Properties predicted by machine learning for real and hypothetical materials (not simulated directly).

With ML-HSE06, we obtain for Al on Ge's site in BaGeO3 (P212121) (remark: further charges may be stable) a (0/-) acceptor level above the valence band of 1.5 eV.
Calculations on a La-on-Cu antisite defect (La_Cu) in La4Cu6MgS10 (P-1, no. 2) with ML-r2SCAN+rVV10 with HSE06 band edges (remark: further charges may be stable) yield a (0/-) acceptor level above the valence band of 2.2 eV.
With ML-r2SCAN with HSE06 band edges, we obtain for Ge substituting for As (Ge_As) in BeAs2 (C2/c, no. 15) (remark: further charges may be stable) a (0/-) acceptor level above the valence band of 0.0 eV.
With ML-DD-RSH-CAM, we obtain for a Sr-on-W antisite defect (Sr_W) in SrWO4 (I4_1/a, no. 88) (remark: further charges may be stable) a (0/-) acceptor level above the valence band of 3.4 eV.
Calculations on a vacancy on the Nb sublattice (V_Nb) in Rb5Nb2S4Cl9 (P2_1/c, no. 14) with ML-DD-RSH-CAM (remark: further charges may be stable) yield a (0/-) acceptor level above the valence band of 1.6 eV.
With ML-r2SCAN+rVV10 with HSE06 band edges, we obtain for Li substituting for Cd (Li_Cd) in HgCd2Te2Se (Cmc2_1, no. 36) (remark: further charges may be stable) a (0/-) acceptor level above the valence band of 0.0 eV.
With ML-r2SCAN with HSE06 band edges, we obtain for interstitial O (O_i) in InOF (R-3m, no. 166) (remark: further charges may be stable) a (0/-) acceptor level above the valence band of 2.5 eV.
Calculations on a vacancy on the O sublattice (V_O) in C16H19NO3S (P1, no. 1) with ML-HSE06 (remark: further charges may be stable) yield a (0/-) acceptor level above the valence band of 4.2 eV.
Calculations on F on O's site in RbDyO2 (R-3m) with ML-r2SCAN with HSE06 band edges (remark: further charges may be stable; 4f levels left out) yield a (0/-) acceptor level above the valence band of 5.2 eV.
Calculations on Te on Sr's site in BaSrZr2B4O12 (P2/m) with ML-HSE06 (remark: further charges may be stable) yield a (0/-) acceptor level above the valence band of 4.3 eV.
Calculations on interstitial N in H12C8IBrN6O8 (Pna21) with ML-r2SCAN with HSE06 band edges (remark: further charges may be stable) yield a (0/-) acceptor level above the valence band of 2.0 eV.
Calculations on Na on Ca's site in Ca2SiSe4 (Pnma) with ML-HSE06 (remark: further charges may be stable) yield a (0/-) acceptor level above the valence band of 0.5 eV.
With ML-HSE06, we obtain for N on Se's site in Cu2GaAlSe4 (I-42m) (remark: further charges may be stable) a (0/-) acceptor level above the valence band of 0.3 eV.
With ML-DD-RSH-CAM, we obtain for interstitial F (F_i) in AgSeO3F (P2_1, no. 4) (remark: further charges may be stable) a (0/-) acceptor level above the valence band of 2.5 eV.
With ML-r2SCAN with HSE06 band edges, we obtain for N substituting for Te (N_Te) in SiTe2 (P2_1/c, no. 14) (remark: further charges may be stable) a (0/-) acceptor level above the valence band of 0.3 eV.
Calculations on N on O's site in Ag2W2O7 (P-1) with ML-HSE06 (remark: further charges may be stable) yield a (0/-) acceptor level above the valence band of 0.8 eV.
Calculations on Si on As's site in Sr3Cu2Zn2As4 (P-3m1) with ML-r2SCAN with HSE06 band edges (remark: further charges may be stable) yield a (0/-) acceptor level above the valence band of 0.0 eV.
With ML-r2SCAN+rVV10 with HSE06 band edges, we obtain for a vacancy on the Mg sublattice (V_Mg) in Mg3BeTe4 (I-42m, no. 121) (remark: further charges may be stable) a (0/-) acceptor level above the valence band of 1.0 eV.
With ML-r2SCAN with HSE06 band edges, we obtain for W substituting for Nb (W_Nb) in YNbO4 (C2/c, no. 15) (remark: further charges may be stable) a (0/-) acceptor level above the valence band of 4.7 eV.
Calculations on Co substituting for Nb (Co_Nb) in AgNb3O8 (Ibam, no. 72) with ML-r2SCAN with HSE06 band edges (remark: further charges may be stable) yield a (0/-) acceptor level above the valence band of 0.7 eV.
Calculations on Al substituting for Si (Al_Si) in Ag2CdSiTe4 (I-42m, no. 121) with ML-HSE06 (remark: further charges may be stable) yield a (0/-) acceptor level above the valence band of 0.0 eV.
With ML-r2SCAN with HSE06 band edges, we obtain for Au substituting for Ti (Au_Ti) in Ca4TiN4 (P-1, no. 2) (remark: further charges may be stable) a (0/-) acceptor level above the valence band of 1.5 eV.
Calculations on an Ag-on-Zn antisite defect (Ag_Zn) in AgZn2BO4 (I-42m, no. 121) with ML-HSE06 (remark: further charges may be stable) yield a (0/-) acceptor level above the valence band of 0.9 eV.
Calculations on Nb on Zr's site in Sr7Zr(BO3)6 (R-3) with ML-r2SCAN with HSE06 band edges (remark: further charges may be stable) yield a (0/-) acceptor level above the valence band of 4.3 eV.
Calculations on Li substituting for Ca (Li_Ca) in Ca6Sb2AsP (P2_1/c, no. 14) with ML-r2SCAN+rVV10 with HSE06 band edges (remark: further charges may be stable) yield a (0/-) acceptor level above the valence band of 0.3 eV.
Calculations on B on Nb's site in Sr4Nb2O9 (P63/m) with ML-HSE06 (remark: further charges may be stable) yield a (0/-) acceptor level above the valence band of 1.8 eV.
Calculations on Rh on Si's site in KBaYSi2O7 (P21/c) with ML-r2SCAN with HSE06 band edges (remark: further charges may be stable) yield a (0/-) acceptor level above the valence band of 3.2 eV.
Calculations on Ta substituting for W (Ta_W) in Y2WN4 (Fd-3m, no. 227) with ML-r2SCAN with HSE06 band edges (remark: further charges may be stable) yield a (0/-) acceptor level above the valence band of 0.2 eV.
Calculations on a vacancy on the H sublattice (V_H) in HCuCdSiS4 (I-4, no. 82) with ML-HSE06 (remark: further charges may be stable) yield a (0/-) acceptor level above the valence band of 1.0 eV.
With ML-HSE06, we obtain for N on H's site in C10H13NO3 (P-1) (remark: further charges may be stable) a (0/-) acceptor level above the valence band of 3.7 eV.
Calculations on Mn substituting for Sb (Mn_Sb) in CdSbS2Cl (Pnma, no. 62) with ML-r2SCAN with HSE06 band edges (remark: further charges may be stable) yield a (0/-) acceptor level above the valence band of 0.9 eV.
Calculations on Al substituting for Zr (Al_Zr) in BaZrS3 (Pnma, no. 62) with ML-r2SCAN+rVV10 with HSE06 band edges (remark: further charges may be stable) yield a (0/-) acceptor level above the valence band of 0.4 eV.